Predictions of a model fitted to DFT for real and hypothetical materials (not calculations).

Au3AsS3 (R3c) by ML-DFT-r2SCAN => static permittivity 9.7
Rh3Ge4 (Pnma) by ML-DFT-r2SCAN => bulk modulus 158 GPa
InTaO4 (P2/c), missing oxygen atom (V_{O}) by ML-DFT-HSE06 (remark: further charges may be stable) => transition level above valence band (0/-1) 4.74 eV
CaBr2·2H2O (C2/m) by ML-DFT-HSE06 => estimated band gap 5.99 eV
Ca2ThSi8O20 (I422), O migration by the interstitial mechanism, charge: -2, path: the easiest by ML-r²SCAN on a learned potential's paths => migration barrier 1.10 eV
Ba8Sc3Be2As3O19 (Cm) by ML-DD-RSH-CAM with spin-orbit coupling => estimated band gap 5.06 eV
K2Ba5TiGa2Se8O3 (C2) by ML-r²SCAN+rVV10 (remark: without LO-TO splitting) => top optical phonon 687 cm⁻¹
Ca2Ru (I4/mcm) by ML-PBEsol+SOC => resistivity at 300 K 29.1 μΩ cm
YTa3N6 (Ibca) by ML-DFT-r2SCAN => energy of formation -1.40 eV per atom
a-(ZrO2)0.596(Nb2O5)0.17(BaO)0.234 by ML-DFT-r2SCAN (remark: a learned potential made the glass) => static dielectric constant 19.9
a-(HfO2)0.775(La2O3)0.124(TiO2)0.101 by ML-r²SCAN+rVV10 (remark: a learned potential made the glass) => formation energy -3.72 eV/atom
a-In2O3–Al2O3–SnO2 (69.1 mol% In2O3, 12.7 mol% Al2O3, 18.2 mol% SnO2) by ML-r²SCAN+rVV10 (remark: a learned potential made the glass) => Young's modulus 114 GPa
LaCuW2O8 (P-1), neutral missing copper atom (V_{Cu}), copper-rich environment by ML-DFT-r2SCAN => defect formation energy 0.10 eV
Cd(0001) on WB(110) (α-MoB structure) by ML-r²SCAN+rVV10 (remark: this method failed a lab check) => work of separation 1.62 J/m²
amorphous SiO2/HfO2 with an oxide layer of 50% Dy and 50% Ho by ML-DFT-r2SCAN (remark: a learned potential made the glass; this method failed a lab check; the HfO2 is largely crystalline) => threshold shift -0.361 V
TlTeF (P3m1) by ML-DFT-HSE06 => estimated band gap 1.49 eV
Fm-3m SrF2(111)/P6_3/mmc K3Sb(0001) by ML-r²SCAN+rVV10 with HSE06 band edges => valence offset (film less substrate) -6.77 eV
P4/nmm LaSF(001) with a Fm-3m GeTe(100) overlayer by ML-r²SCAN+rVV10 (remark: this method failed a lab check) => work of separation 0.50 J/m²
TiMo2 (112) surface (I4/mmm) by ML-DFT-r2SCAN => work function 3.92 eV
CaNi2N2 (I4/mmm) by ML-revTPSS => estimated band gap 0.00 eV
Hf2PtPd (P2_1/m) by ML-DFT-r2SCAN => shear modulus 50 GPa
ScBiTiO5 (C2/c) by ML-DFT-r2SCAN => energy of formation -2.79 eV per atom
Zn4Se3S (P-43m), arsenic atom occupying a selenium lattice site (As_{Se}), in the growth regime where the defect forms most readily by ML-r²SCAN with HSE06 band edges (remark: further charges may be stable) => formation energy with Fermi level in mid gap 0.56 eV
BaSr5Ge2Sb6 (P-3m1), at 300 kelvin by ML-r²SCAN+rVV10 => isotopically pure lattice thermal conductivity 1.78 W/(m K)
bilayer Zr5P2S4 by ML-r²SCAN+rVV10 (remark: this method failed a lab check) => work of separation 0.374 J/m²
SrZnMo2O8 (P-3m1), (10-12) surface, from the bulk band edges by ML-DFT-r2SCAN => ionization potential 8.00 eV
Y4RhZn2 (R-3m) by ML-DFT-r2SCAN => plasma frequency 2.98 eV
monolayer GeSe supported on TiSe2 by ML-r²SCAN+rVV10 => unrelaxed work of separation 0.34 J/m²
Hf2Mn6Nb2Ge2Bi3 (R-3m) by ML-DFT-r2SCAN => plasma energy in r2SCAN 2.13 eV
Ti2CoSi2 (Immm) by ML-DFT-r2SCAN => energy of formation -0.74 eV per atom
U3Nb9Ge4C8 (Pm) by ML-DFT-r2SCAN (remark: without LO-TO splitting) => top optical phonon 707 cm⁻¹
BaZr0.25Ti0.75O3/Ba0.5Pb0.5SnO3, (001) orientation, at the in-plane lattice constant of KTaO3 by an ML model of a dielectric-dependent hybrid+SOC (remark: this method failed a lab check) => electron barrier from the first layer into the second -0.11 eV